Estimated by a model fitted to DFT

Q: What does ML-predicted HSE give for Ti on Mo's site next to W on Mo's site in 2H-MoS2 (space group P63/mmc) (remark: shallow levels aren't counted)?
A: The trap level E_t − E_v (-/2-) is 0.66 eV.

Q: What does ML-HSE give for W-site Sc complexed with W-site Cu (Sc_W–Cu_W) in 2H-WS2 (remark: shallow levels aren't counted)?
A: The trap level E_t − E_v (2-/3-) is 1.06 eV.

Task: estimate the ML-predicted r²SCAN result for interstitial vanadium diffusion in tetragonal ZrO2 (3+ charge state).
Answer: migration barrier 2.35 eV

Task: estimate the surrogate HSE result for O-site Si complexed with O-site C (Si_O–C_O) in cubic Sc2O3 (remark: shallow levels aren't counted).
Answer: trap level E_t − E_v (2-/4-) 5.07 eV

Q: What does ML-predicted HSE give for interstitial Cl complexed with O-site F (Cl_i–F_O) in wurtzite BeO (space group P63mc, No. 186)?
A: The pair binding energy (isolated defects minus complex) for neutral pair from neutral constituents is 4.87 eV.

Task: estimate the estimated HSE result for Si-site Ti complexed with N-site Ga (Ti_Si–Ga_N) in β-Si3N4.
Answer: pair binding energy (isolated defects minus complex) for (Ga_N–Ti_Si)[0] formed from Ga_N[0] + Ti_Si[0] 0.77 eV

Q: What does ML-HSE give for Ba on Si's site next to Cu on Si's site in alpha-quartz SiO2 (space group P3221)?
A: The pair binding energy (isolated defects minus complex) for (Ba_Si–Cu_Si)[2-] formed from Ba_Si[-] + Cu_Si[-] is 1.48 eV.

Q: What does ML-estimated HSE give for La-site Y complexed with Al-site Mo (Y_La–Mo_Al) in rhombohedral LaAlO3 (space group R-3c, No. 167)?
A: The pair binding energy (isolated defects minus complex) for (Mo_Al–Y_La)[0] formed from Mo_Al[0] + Y_La[0] is 0.11 eV.

Q: What does surrogate HSE give for Ge on In's site next to interstitial Fe in zinc-blende InP (space group F-43m)?
A: The pair binding energy (isolated defects minus complex) for (Ge_In–Fe_i)[2+] formed from Ge_In[+] + Fe_i[+] is -0.27 eV.

Task: estimate the ML-predicted HSE result for Sn-site Mg complexed with O-site F (Mg_Sn–F_O) in tetragonal rutile SnO2 (remark: shallow levels aren't counted).
Answer: trap level E_t − E_v (+/0) 0.63 eV

Task: estimate the ML-HSE result for migration of the Sb_Ga–V_Ga pair in β-Ga2O3 (1- charge state).
Answer: migration barrier 3 eV

Q: What does surrogate HSE give for Al on Mg's site next to C on Mg's site in MgO (space group Fm-3m)?
A: The pair binding energy (isolated defects minus complex) for neutral pair from neutral constituents is 1.96 eV.